| crystal | symmetry | case | functional | remark | result |
|---|---|---|---|---|---|
| Cu6MoO8 | I422 | neutral O vacancy, O-rich | ML-r2SCAN meta-GGA | - | formation energy 2.24 eV |
| Fe₅O₁₂Yb₃ | P1 | - | ML-HSE06 hybrid DFT | - | electronic permittivity 4.84 |
| MgSi3NiO8 | I-42d | - | ML-HSE06, on the structure from r2SCAN+U | - | electronic permittivity 2.44 |
| In₀.₅₆₂₅Al₀.₄₃₇₅As₀.₆₈₇₅P₀.₃₁₂₅/GaAs₀.₀₆₂₅Sb₀.₉₃₇₅ heterostructure on GaAs(001) | - | - | ML-HSE06 with spin–orbit coupling | this method failed a lab check | electron barrier from the first layer into the second 0.03 eV |
| HgO₆PdSe | P3̄1c | Pd-on-Se antisite | ML-DD-RSH-CAM | further charges may be stable | transition level above valence band (+1/0) 0.75 eV |
| glassy Si₂₉.₃Sc₆.₉O₅₃.₆N₁₀.₂ | - | - | ML-HSE06 hybrid DFT | a learned potential made the glass | predicted gap with tail states 4.66 eV |
| Ge₃H₆Sc₄Y₂ | R3̄m | - | ML-r2SCAN meta-GGA | - | formation energy -0.80 eV per atom |
| orthorhombic GdAlO₃ (100) with a monoclinic Ni₃Sn₄ (001) overlayer | - | - | ML-r2SCAN+rVV10 with HSE06 band edges | this method failed a lab check; 4f levels left out | electron barrier 2.80 eV |
| 1L-MoS₂ supported on AuIn₂ (111) | - | - | ML-r2SCAN+rVV10 | - | unrelaxed work of separation 0.47 J/m² |
| glassy Si₁₅.₇P₈.₃Hf₈O₆₈.₁ | - | - | ML-r2SCAN+rVV10 | a learned potential made the glass | density 3.69 g/cm³ |
| (001) FeSi₂Ta surface | Immm | - | ML-r2SCAN meta-GGA | - | adsorption energy of F by r2SCAN -1.72 eV |
| glassy oxygen-hydrogen (88 at.% O and 12 at.% H, mass density 2.359 g cm⁻³) | - | - | ML-r2SCAN+rVV10 | a learned potential made the glass | formation energy -0.51 eV/atom |
| Bi₂F₁₂Zn | P1̄ | - | ML-r2SCAN+rVV10 | without LO-TO splitting | highest zone-center phonon 618 cm⁻¹ |
| HfN₂₈P₄Si₈Sn₇Zn₁₆ | P2₁ | - | ML-HSE06 hybrid DFT | - | electronic permittivity 5.70 |
| Pd₄Ti₂Y | I4/mmm | neutral Pd vacancy defect, palladium-rich environment | ML-r2SCAN meta-GGA | - | formation energy 2.04 eV |
| Fr2PCl5 | I4mm | - | ML-r2SCAN+rVV10 | - | formation energy -1.57 eV per atom |
| La₂PbS₄ | I4̄2d | H interstitial defect | an ML model of the study of a defect (r2SCAN, against HSE06's band edges) | further charges may be stable | defect's formation energy in mid-gap, under the growth that favours it 1.43 eV |
| glassy germanium-tellurium-selenium (42 at.% Ge, 14 at.% Te and 44 at.% Se) | - | - | ML-r2SCAN+D3 | a learned potential made the glass | formation energy -0.11 eV/atom |
| BaO₁₅Os₃Zn₂ | P3̄m1 | - | ML-r2SCAN meta-GGA | - | hole mass 7.8 m_e |
| As₈Ga₇PdS₃₂ | C2 | - | ML-HSE06 hybrid DFT | - | predicted band gap 1.27 eV |
| Fm-3m LuS(100) on P-3m1 MgI2(01-11), fit 4 | - | - | ML-r2SCAN+rVV10 with HSE06 band edges | this method failed a lab check | electron barrier 0.48 eV |
| elemental silver (Ag) | - | dilute In solute | ML-r2SCAN meta-GGA | - | heat of solution from its element -0.28 eV |
| (011) Bi₄Li₄Sr₃ surface | Immm | - | ML-r2SCAN meta-GGA | - | surface energy 0.55 J/m² |
| (311) Ir₂Pt₂Rh surface | P4/mbm | - | ML-r2SCAN meta-GGA | - | work function 5.46 eV |